Predictions of a model fitted to DFT for known or invented materials

When GaFeHf2 in #123 is calculated with ML-r2SCAN meta-GGA, the ωp is 3.42 eV.
We ran ML-r2SCAN meta-GGA on sulfur in copper at 400 K and found that its intergranular segregation free energy is -1.04 eV.
When melt-quenched amorphous AgS (atomic ratio Ag:S = 25:75) is calculated with ML-r²SCAN+rVV10 (remark: a learned potential made the glass), the formation energy is 0.08 eV atom⁻¹.
When melt-quenched amorphous LaAlSiTiOx (La:Al:Si:Ti = 56:23:13:8) is calculated with an ML model of a learned potential, the density ρ is 5.01 g cm⁻³.